At the ML-HSE06 + spin-orbit coupling level, the Al₀.₁₈₇₅Ga₀.₈₁₂₅As₀.₃₇₅Sb₀.₆₂₅/InAs interface, coherently strained to (001)-oriented InP (remark: this method failed a lab check) shows a conduction band offset Ec(InAs) − Ec(Al₀.₁₈₇₅Ga₀.₈₁₂₅As₀.₃₇₅Sb₀.₆₂₅) of -0.9 eV.
According to ML-r2SCAN+rVV10, AgInAs₂Se₆ (101̄2) (P3̄1c) has a specific surface energy of 0.3 J m-2.
At the ML model of a dielectric-dependent hybrid + spin-orbit coupling level, the β-Al₀.₅In₀.₂₅Ga₁.₂₅O₃/β-Al₁.₂₅Ga₀.₇₅O₃ interface, coherently strained to (010)-oriented β-Al₁.₂₅In₀.₂₅Ga₀.₅O₃ (remark: this method failed a lab check) shows a valence band offset Ev(β-Al₀.₅In₀.₂₅Ga₁.₂₅O₃) − Ev(β-Al₁.₂₅Ga₀.₇₅O₃) of 0.2 eV.
According to ML-r2SCAN meta-GGA, a dilute Ni dopant in In (Fm3̄m) has a heat of solution with respect to the pure elemental solute of 0.9 eV.
At the ML-r2SCAN meta-GGA level, amorphous Pt oxynitride with 93% N (remark: a learned potential made the glass) shows a static relative permittivity of 17.
At the ML-r2SCAN meta-GGA level, Hf₃TiAs₄ (010) (P1) shows an E_ads(O) from r2SCAN of -2.7 eV.
At the ML-r2SCAN meta-GGA level, amorphous Ti37Ca55Mo8 (remark: a learned potential made the glass) shows a mass density of 2.5 g/cm^3.
According to ML-r2SCAN meta-GGA, La₃AgN (Pnma) has a formation enthalpy of -0.8 eV atom⁻¹.